GaAs/In0.125Al0.875As0.125P0.875 on InP(001) was studied in ML-HSE06 + SOC (remark: this method failed a lab check), where its valence-band edge of GaAs above that of In₀.₁₂₅Al₀.₈₇₅As₀.₁₂₅P₀.₈₇₅ equals 0.7 eV.

In0.625Ga0.375As0.6875P0.3125/Si0.46875Ge0.53125 on Ge(001) was studied in ML-HSE06 + SOC (remark: this method failed a lab check), where its valence-band edge of In₀.₆₂₅Ga₀.₃₇₅As₀.₆₈₇₅P₀.₃₁₂₅ above that of Si₀.₄₆₈₇₅Ge₀.₅₃₁₂₅ equals -0.2 eV.

Within ML-HSE06 + SOC, the junction between GaAsSb (Sb content 6.25%) and GaAsP (P content 68.75%) (substrate: GaAs(001)) (remark: this method failed a lab check) is found to have a valence-band edge of GaAs₀.₉₃₇₅Sb₀.₀₆₂₅ above that of GaAs₀.₃₁₂₅P₀.₆₈₇₅ of 0.3 eV.

the junction between indium phosphide and In₀.₂₅Al₀.₇₅P₀.₅Sb₀.₅ (substrate: InP(110)) was studied in ML-HSE06 + SOC (remark: this method failed a lab check), where its valence-band edge of InP above that of In₀.₂₅Al₀.₇₅P₀.₅Sb₀.₅ equals -0.4 eV.

Si0.125Ge0.875/Si0.875Sn0.125 on Ge(001) was studied in ML-HSE06 + SOC (remark: this method failed a lab check), where its valence-band edge of Si₀.₁₂₅Ge₀.₈₇₅ above that of Si₀.₈₇₅Sn₀.₁₂₅ equals 0.3 eV.

Within ML-HSE06 + SOC, ZnSe/GaP0.875Sb0.125 on In0.375Al0.3125Ga0.3125P(110) (remark: this method failed a lab check) is found to have a valence-band edge of ZnSe above that of GaP₀.₈₇₅Sb₀.₁₂₅ of -0.8 eV.

Within ML-HSE06 + SOC, the junction between CdSSe (Se content 50%) and CdSTe (Te content 18.75%) (substrate: InAs(001)) (remark: this method failed a lab check) is found to have a valence-band edge of CdS₀.₅Se₀.₅ above that of CdS₀.₈₁₂₅Te₀.₁₈₇₅ of -0.2 eV.

Within ML-HSE06 + SOC, Cd0.4375Mg0.5625S0.9375Se0.0625/In0.3125Al0.6875As0.875Sb0.125 on GaAs(001) (remark: this method failed a lab check) is found to have a valence-band edge of Cd₀.₄₃₇₅Mg₀.₅₆₂₅S₀.₉₃₇₅Se₀.₀₆₂₅ above that of In₀.₃₁₂₅Al₀.₆₈₇₅As₀.₈₇₅Sb₀.₁₂₅ of -2.0 eV.

In0.1875Ga0.8125N/Al0.25Ga0.75N on ZnO(0001) was studied in ML-HSE06 + SOC (remark: this method failed a lab check), where its valence-band edge of In₀.₁₈₇₅Ga₀.₈₁₂₅N above that of Al₀.₂₅Ga₀.₇₅N equals 0.3 eV.

Within ML-HSE06 + SOC, the junction between indium arsenide and In₀.₅₆₂₅Ga₀.₄₃₇₅As₀.₈₇₅Sb₀.₁₂₅ (substrate: In₀.₆₈₇₅Ga₀.₃₁₂₅As(001)) (remark: this method failed a lab check) is found to have a valence-band edge of InAs above that of In₀.₅₆₂₅Ga₀.₄₃₇₅As₀.₈₇₅Sb₀.₁₂₅ of -0.1 eV.

the junction between gallium arsenide and Al₀.₈₇₅Ga₀.₁₂₅As₀.₀₆₂₅Sb₀.₉₃₇₅ (substrate: In₀.₂₃₂₅Ga₀.₇₆₇₅As(001)) was studied in ML-HSE06 + SOC (remark: this method failed a lab check), where its valence-band edge of GaAs above that of Al₀.₈₇₅Ga₀.₁₂₅As₀.₀₆₂₅Sb₀.₉₃₇₅ equals -0.5 eV.

Within ML-HSE06 + SOC, the junction between MgZnO (Mg content 25%) and aluminum nitride (substrate: ZnO(0001)) (remark: this method failed a lab check) is found to have a valence-band edge of Mg₀.₂₅Zn₀.₇₅O above that of AlN of 0.3 eV.

Within ML-HSE06 + SOC, the junction between AlGaAs (Al content 75%) and Al₀.₅₆₂₅Ga₀.₄₃₇₅As₀.₉₃₇₅Sb₀.₀₆₂₅ (substrate: Ge(001)) (remark: this method failed a lab check) is found to have a valence-band edge of Al₀.₇₅Ga₀.₂₅As above that of Al₀.₅₆₂₅Ga₀.₄₃₇₅As₀.₉₃₇₅Sb₀.₀₆₂₅ of -0.2 eV.

Within ML-HSE06 + SOC, the junction between ZnMgS (Zn content 18.75%) and Hg₀.₁₂₅Zn₀.₆₈₇₅Cd₀.₀₆₂₅Mg₀.₁₂₅S₀.₉₃₇₅Se₀.₀₆₂₅ (substrate: GaAs(001)) (remark: this method failed a lab check) is found to have a valence-band edge of Zn₀.₁₈₇₅Mg₀.₈₁₂₅S above that of Hg₀.₁₂₅Zn₀.₆₈₇₅Cd₀.₀₆₂₅Mg₀.₁₂₅S₀.₉₃₇₅Se₀.₀₆₂₅ of -0.9 eV.

Within ML-HSE06 + SOC, the junction between In₀.₃₇₅Ga₀.₆₂₅As₀.₃₇₅Sb₀.₆₂₅ and MgSeTe (Te content 18.75%) (substrate: Hg₀.₆₈₇₅Cd₀.₃₁₂₅Se(001)) (remark: this method failed a lab check) is found to have a valence-band edge of In₀.₃₇₅Ga₀.₆₂₅As₀.₃₇₅Sb₀.₆₂₅ above that of MgSe₀.₈₁₂₅Te₀.₁₈₇₅ of 1.7 eV.

Within ML-HSE06 + SOC, the junction between InAsSb (Sb content 18.75%) and In₀.₉₃₇₅Ga₀.₀₆₂₅As₀.₅P₀.₅ (substrate: GaSb(001)) (remark: this method failed a lab check) is found to have a valence-band edge of InAs₀.₈₁₂₅Sb₀.₁₈₇₅ above that of In₀.₉₃₇₅Ga₀.₀₆₂₅As₀.₅P₀.₅ of 0.3 eV.

the junction between AlGaAs (Al content 62.5%) and Zn₀.₀₆₂₅Cd₀.₃₇₅Mg₀.₅₆₂₅S (substrate: GaAs(001)) was studied in ML-HSE06 + SOC (remark: this method failed a lab check), where its valence-band edge of Al₀.₆₂₅Ga₀.₃₇₅As above that of Zn₀.₀₆₂₅Cd₀.₃₇₅Mg₀.₅₆₂₅S equals 1.8 eV.

the junction between HgZnS (Hg content 50%) and gallium arsenide (substrate: In₀.₃₁₂₅Ga₀.₆₈₇₅P(001)) was studied in ML-HSE06 + SOC (remark: this method failed a lab check), where its valence-band edge of Hg₀.₅Zn₀.₅S above that of GaAs equals -1.0 eV.

the junction between HgMgS (Hg content 68.75%) and In₀.₅Al₀.₁₈₇₅Ga₀.₃₁₂₅As (substrate: InP(001)) was studied in ML-HSE06 + SOC (remark: this method failed a lab check), where its valence-band edge of Hg₀.₆₈₇₅Mg₀.₃₁₂₅S above that of In₀.₅Al₀.₁₈₇₅Ga₀.₃₁₂₅As equals -0.9 eV.

the junction between GaAsP (P content 12.5%) and germanium (substrate: GaAs₀.₇₅P₀.₂₅(001)) was studied in ML-HSE06 + SOC (remark: this method failed a lab check), where its valence-band edge of GaAs₀.₈₇₅P₀.₁₂₅ above that of Ge equals -0.7 eV.

the junction between InAlN (In content 12.5%) and AlGaN (Al content 37.5%) (substrate: GaN(101̄0)) was studied in ML-HSE06 + SOC (remark: this method failed a lab check), where its valence-band edge of In₀.₁₂₅Al₀.₈₇₅N above that of Al₀.₃₇₅Ga₀.₆₂₅N equals -0.2 eV.

the junction between aluminum arsenide and In₀.₇₅Ga₀.₂₅P₀.₃₇₅Sb₀.₆₂₅ (substrate: ZnTe(001)) was studied in ML-HSE06 + SOC (remark: this method failed a lab check), where its valence-band edge of AlAs above that of In₀.₇₅Ga₀.₂₅P₀.₃₇₅Sb₀.₆₂₅ equals -0.8 eV.

the junction between In₀.₅₆₂₅Al₀.₁₈₇₅Ga₀.₂₅P and aluminum phosphide (substrate: GaAs₀.₅₆₂₅P₀.₄₃₇₅(110)) was studied in ML-HSE06 + SOC (remark: this method failed a lab check), where its valence-band edge of In₀.₅₆₂₅Al₀.₁₈₇₅Ga₀.₂₅P above that of AlP equals 0.6 eV.

GaSb/In0.8125Al0.1875As0.875P0.125 on InP(110) was studied in ML-HSE06 + SOC (remark: this method failed a lab check), where its valence-band edge of GaSb above that of In₀.₈₁₂₅Al₀.₁₈₇₅As₀.₈₇₅P₀.₁₂₅ equals 0.9 eV.